Machine-learning estimates, not calculations

## Pnma GeS(100) on Cmce Bi2TeO6(110)
surrogate r2SCAN+rVV10 results
work of separation: 0.7 J/m²

## TiSe2(0001) (P-3m1) with a WSi2(001) (I4/mmm) overlayer
surrogate r2SCAN+rVV10 results
work of separation: 0.99 J/m²

## Fm-3m Ir(111) on I4/mmm In(110)
surrogate r2SCAN+rVV10 results
work of separation: 3.22 J/m²

## Ga2O3(0001) (R-3c) with a TiB2(0001) (P6/mmm) overlayer
surrogate r2SCAN+rVV10 results
remark: this method failed a lab check: work of separation
work of separation: 3.62 J/m²

## Cd(10-11) (P6_3/mmc) with a Ti2AlN(0001) (P6_3/mmc) overlayer
surrogate r2SCAN+rVV10 results
work of separation: 3.1 J/m²

## P-3m1 La2O2S(0001) on P63/mmc MoS2(0001)
surrogate r2SCAN+rVV10 results
work of separation: 0.45 J/m²

## Co2FeSi(110) (Fm-3m) with a ZrPtGe(001) (Pnma) overlayer
surrogate r2SCAN+rVV10 results
work of separation: 3.68 J/m²

## Pt3Ge(101) (I4/mcm) with a ThP(100) (Fm-3m) overlayer
surrogate r2SCAN+rVV10 results
work of separation: 2.75 J/m²